Machine-learning estimates, not calculations

surrogate DFT-HSE06 run on 3C-silicon carbide [F-43m], defect pair of Si-site Be and Si-site B finished: binding energy (positive if they attract) (B_Si(-1) + Be_Si(-2) → B_Si–Be_Si(-3)) = -1.04 eV
surrogate DFT-r2SCAN run on wurtzite gallium nitride, migration of the Ni_Ga–V_Ga pair, triply negative finished: migration barrier = 2.08 eV
ML-estimated DFT-HSE06 run on ordered crystalline IGZO, B_i migration, singly negative finished: migration barrier = 1.51 eV
ML-predicted DFT-HSE06 run on rutile SnO2 [P42/mnm], Ca on Sn's site next to Sb on Sn's site (remark: shallow levels aren't counted) finished: transition level above valence band (0/-1) = 0.88 eV
surrogate DFT-HSE06 run on diamond-cubic silicon, Co_i migration, doubly positive finished: migration barrier = 0.69 eV
ML-DFT-HSE06 run on ferroelectric orthorhombic hafnia, defect pair of a K interstitial defect and Hf-site B finished: binding energy (positive if they attract) (Fermi level at the host's own trapped hole's level) = 0.87 eV
ML-DFT-HSE06 run on sapphire (aluminum oxide), defect pair of Al-site Fe and O-site C finished: binding energy (positive if they attract) (C_O(+1) + Fe_Al(0) → C_O–Fe_Al(+1)) = 1.81 eV
ML-estimated DFT-HSE06 run on germanium-I, defect pair of a Cu interstitial defect and a Te substitutional (remark: shallow levels aren't counted) finished: transition level below conduction band (+3/+1) = 0.29 eV
estimated DFT-r2SCAN run on fluorite-type cobalt disilicide, migration of the W_Si–V_Si pair finished: migration barrier = 2.23 eV
estimated DFT-HSE06 run on beta-Ga2O3 [C2/m], Ag on Ga's site next to I on O's site finished: binding energy (positive if they attract) (Fermi level at the host's own trapped hole's level) = 2.2 eV
ML-DFT-HSE06 run on monoclinic ZrO2 [P21/c], Y on Zr's site next to interstitial Cu (remark: shallow levels aren't counted) finished: transition level below conduction band (+1/0) = 2.62 eV
surrogate DFT-HSE06 run on Si2N2O [Cmc21], interstitial Li next to interstitial Si (remark: shallow levels aren't counted) finished: transition level above valence band (-1/-3) = 6.6 eV
ML-predicted DFT-r2SCAN run on CdTe [F-43m], Zr migration by the interstitial mechanism, zinc-blende, charge +4 finished: migration barrier = 1.45 eV
ML-DFT-HSE06 run on bixbyite indium(III) oxide, defect pair of In-site Y and In-site Mg (remark: shallow levels aren't counted) finished: transition level above valence band (0/-1) = 0.83 eV
ML-predicted DFT-HSE06 run on wurtzite aluminum nitride [P63mc], defect pair of a Fe interstitial defect and Al-site Sc finished: binding energy (positive if they attract) (Sc_Al(0) + Fe_i(+2) → Sc_Al–Fe_i(+2)) = 0.27 eV
ML-predicted DFT-HSE06 run on β-Si3N4 [P63/m], Ge on Si's site next to Y on Si's site finished: binding energy (positive if they attract) (Fermi level at the valence band's top) = 0.14 eV
ML-estimated DFT-HSE06 run on zincblende zinc selenide, Ru_i migration, net charge +4 finished: migration barrier = 1.47 eV
estimated DFT-HSE06 run on zirconium silicate (ZrSiO4) [I41/amd], defect pair of Zr-site Na and Zr-site La (remark: shallow levels aren't counted) finished: transition level above valence band (+1/0) = 0.33 eV
ML-predicted DFT-HSE06 run on zincblende gallium arsenide, defect pair of a F interstitial defect and a Cl interstitial defect finished: binding energy (positive if they attract) (Fermi level at the valence band's top) = 0.43 eV
ML-DFT-HSE06 run on hexagonal germania, defect pair of Ge-site Y and Ge-site Cu (remark: shallow levels aren't counted) finished: transition level above valence band (+1/0) = 1.26 eV
surrogate DFT-HSE06 run on HZO (HfZrO4) [Pc], defect pair of Zr-site Si and Zr-site Al, ordered alloy finished: binding energy (positive if they attract) (Fermi level at the host's own trapped hole's level) = 0.64 eV
estimated DFT-HSE06 run on zinc-blende SiGe [F-43m], interstitial Co next to interstitial O, an ordered alloy finished: binding energy (positive if they attract) (Fermi level at the valence band's top) = 0.38 eV
ML-estimated DFT-HSE06 run on B3 aluminum arsenide, defect pair of a Cl interstitial defect and an Al interstitial finished: binding energy (positive if they attract) (between neutral defects) = 2.09 eV
estimated DFT-HSE06 run on α-quartz SiO2 [P3221], Na on Si's site next to Re on Si's site finished: binding energy (positive if they attract) (Fermi level at the conduction band's bottom) = -0.81 eV
ML-DFT-HSE06 run on cubic yttria, defect pair of Y-site Mg and Y-site Ca finished: binding energy (positive if they attract) (Fermi level at mid-gap) = -0.16 eV
surrogate DFT-HSE06 run on bulk 2H-molybdenum disulphide, interstitial vanadium diffusion, triply positive finished: migration barrier = 1.37 eV
ML-DFT-r2SCAN run on rhombohedral yttrium oxyfluoride, Pd_i migration, net charge 0 finished: migration barrier = 1.29 eV
estimated DFT-HSE06 run on C [Fd-3m], F on C's site next to N on C's site (remark: shallow levels aren't counted) finished: transition level below conduction band (+2/+1) = 4.3 eV
ML-predicted DFT-HSE06 run on anatase titanium dioxide, defect pair of Ti-site Mg and Ti-site Cu finished: binding energy (positive if they attract) (Cu_Ti(-1) + Mg_Ti(-2) → Cu_Ti–Mg_Ti(-3)) = 0.12 eV
estimated DFT-HSE06 run on tetragonal SrTiO3 [I4/mcm], Re on Sr's site next to Zn on Ti's site finished: binding energy (positive if they attract) (between neutral defects) = 4.57 eV
estimated DFT-HSE06 run on zircon-type hafnium silicate, defect pair of O-site I and Si-site Al (remark: shallow levels aren't counted) finished: transition level above valence band (+4/+2) = 0.43 eV
ML-estimated DFT-HSE06 run on alpha-SnO [P4/nmm], Zn on Sn's site next to interstitial F (remark: shallow levels aren't counted) finished: transition level above valence band (0/-1) = 0.16 eV